Task: estimate the ML-r²SCAN result for Ni in dilute solid solution in Au in Fm3̄m.
Answer: solution energy E_sol (elemental solute reference) 0.5 eV

Task: estimate the ML-r²SCAN+rVV10 result for amorphous As₅₈Ge₁₉S₂₃ (remark: a learned potential made the glass).
Answer: Young's modulus E 31 GPa

Task: estimate the ML-r²SCAN result for La6Ni3Pt in P21/m.
Answer: ħω_p 1.9 eV

Q: What does ML-r²SCAN give for BiTaO₄ in C2/c?
A: The high-frequency dielectric constant is 5.7.